Neural-network predictions for possibly hypothetical materials:

ML-r2SCAN+rVV10 predicts that a-Si₀.₄La₀.₃₄Ti₀.₂₆O₁.₈₃ (remark: a learned potential made the glass) has a density ρ of 4.30 g cm⁻³.
ML-r2SCAN meta-GGA gives Br1 Er1 O6 Ta2 (space group Pnma) a shear modulus of 63 GPa.
ML-r2SCAN+rVV10 with HSE06 band edges gives the interface between CuZn(110) and yttrium disilicate (110) an Ec − EF at the interface of 2.54 eV.
ML-r2SCAN meta-GGA gives K3CuH5 (space group P4/mbm) (remark: without LO-TO splitting) an ω_max(Γ) of 1729 cm-1.
ML-HSE06 hybrid DFT gives the (010) surface of KSb3O5 (space group P21/c) (from the bulk band edges) an ionization potential of 5.50 eV.
ML-r2SCAN meta-GGA predicts that the (7 1 1) surface plane of N1 Ta2 W1 (space group C2/m) has a surface formation energy of 2.56 J/m².
ML-r2SCAN meta-GGA predicts that Ge4 Rh2 Sr1 (space group Pnma) has an estimated bandgap energy of 0.00 eV.
ML-r2SCAN meta-GGA gives a-S₀.₄₁Se₀.₃₄Sb₀.₁₅As₀.₁ (remark: a learned potential made the glass) a static relative permittivity εr of 12.6.
ML-r2SCAN meta-GGA gives BaBi2O4 (space group P321) (remark: without LO-TO splitting) an ω_max(Γ) of 652 cm-1.
ML-r2SCAN+D3 predicts that amorphous Ga6Sb9Te77Se8 (remark: a learned potential made the glass) has an energy of formation of 0.01 eV atom⁻¹.
ML-r2SCAN meta-GGA gives one niobium and one manganese atom with their lattice sites swapped in Ge1 Mn3 Nb2 (space group P6₃/mmc) (charge: 0) a defect formation energy E_form of a closely spaced antisite pair of 0.84 eV.
ML-r2SCAN meta-GGA gives amorphous Ti63Hf29Cu8 (remark: a learned potential made the glass) a formation energy E_f of 0.08 eV atom⁻¹.